## Ra3WO6 (Fm-3m)
ML-r2SCANh results
electronic permittivity: 4.07

## SrSnO3/SrZrO3 interface on Ba0.5Ca0.5TiO3(001)
an ML model of a dielectric-dependent hybrid with spin–orbit coupling results
remark: this method failed a lab check
hole barrier from the first layer into the second: -0.29 eV

## Cd(0001) on Sr-ended SrHfO3(010) (orthorhombic perovskite structure)
ML-r2SCAN+rVV10 results
remark: this method failed a lab check
work of separation: 0.66 J/m²

## Ba6Ga5O (R-3c)
ML-r2SCAN meta-GGA results
formation energy: -0.85 eV per atom

## crystalline Os/ZrO2
ML-r2SCAN meta-GGA results
remark: a learned potential made the glass; this method failed a lab check
effective work function: 4.56 eV

## RuPdAs4 (P21/c, #14)
ML-r2SCAN meta-GGA results
phonon-limited resistivity at 300 K: 63 μΩ cm

## C2H7CuVO6P2 (P21/c)
ML-HSE06 hybrid DFT results
estimated band gap: 3.53 eV

## Zr3Ag2Al7 (R-3m, #166), (0001)-oriented surface
ML-r2SCAN meta-GGA results
work function: 4.10 eV

## Na6VPS6O2 (R3m, #160)
ML-HSE06 hybrid DFT results
electronic permittivity: 3.37

## non-crystalline SiTe (atomic ratio Si:Te = 72:28)
ML-r2SCAN+rVV10 results
remark: a learned potential made the glass
density: 3.59 g/cm³

## Mg26O25 (P4/mmm, #123)
ML-r2SCAN meta-GGA results
plasma frequency: 2.62 eV

## double perovskite Ba2GdRuO6
ML-r2SCAN meta-GGA results
bulk modulus: 146 GPa

## β-(InxGa1−x)2O3 (x = 0.125)/β-AlGaO3 interface on β-Al0.25In0.25Ga1.5O3(001)
an ML model of a dielectric-dependent hybrid with spin–orbit coupling results
remark: this method failed a lab check
electron barrier from the first layer into the second: 0.99 eV

## Rb2K4AuO (P1, #1), (001)-oriented surface
ML-r2SCAN meta-GGA results
surface energy: 0.08 J/m²

## Sr2CaP4 (Fdd2, #43)
ML-r2SCAN+rVV10 results
bulk modulus: 49.5 GPa

## As6CNO2 (R-3, #148), (10-14)-oriented surface
ML-r2SCAN meta-GGA results
work function: 4.85 eV

## Zn2Sb2O7 (P2/m)
ML-HSE06 hybrid DFT results
electronic permittivity: 3.85

## potassium metaaluminate (P63/mmc, #194)
ML-DD-RSH-CAM with spin-orbit coupling results
estimated band gap: 7.99 eV

## Y2Ir (I4/mcm, #140), (114)-oriented surface
ML-r2SCAN meta-GGA results
work function: 3.01 eV

## Sr2Ni4GeP3 (P-4m2)
ML-r2SCAN meta-GGA results
formation energy: -0.73 eV per atom

## V (110)–ZrS3 monolayer interface
ML-r2SCAN+rVV10 results
unrelaxed work of separation: 6.04 J/m²

## SrCu6O8 (Fm-3m, #225)
ML-r2SCAN meta-GGA results
phonon-limited resistivity at 300 K: 38.6 μΩ cm

## Br solute in Al at 800 K
ML-r2SCAN meta-GGA results
free energy of segregation to grain boundaries: -1.60 eV

## LaGaO3/PbZrxGe1−xO3 (x = 0.25) interface on La0.5Bi0.5AlO3(001)
an ML model of a dielectric-dependent hybrid with spin–orbit coupling results
remark: this method failed a lab check
hole barrier from the first layer into the second: -0.99 eV

## non-crystalline GeTe (atomic ratio Ge:Te = 13:87)
ML-HSE06 hybrid DFT results
remark: a learned potential made the glass
estimated gap without tail states: 1.19 eV

## Ti15Cr3Te25Se2 (P1, #1)
ML-r2SCAN+rVV10 results
formation energy: -0.81 eV per atom

## non-crystalline SiAsTe (atomic ratio Si:As:Te = 15:6:79)
an ML model of a learned potential results
density: 5.07 g/cm³

## ZnLaSbTe (R3m, #160), Zr at the La position
ML-r2SCAN+rVV10 with HSE06 band edges results
remark: further charges may be stable
transition level above valence band (0/-1): 0.91 eV

## PaRuGe (Cmcm, #63), (100)-oriented surface
ML-r2SCAN meta-GGA results
work function: 3.79 eV

## MgRu4Os2Al2Si7 (P-1), (112) surface
ML-r2SCAN meta-GGA results
surface energy: 1.98 J/m²

## octalithium plumbate (R-3, #148), neutral Li vacancy, lithium chemical potential at its upper limit
ML-r2SCAN meta-GGA results
formation energy: 4.09 eV

## Ta7Ru6B8 (P6/m, #175)
ML-r2SCAN meta-GGA results
bulk modulus: 313 GPa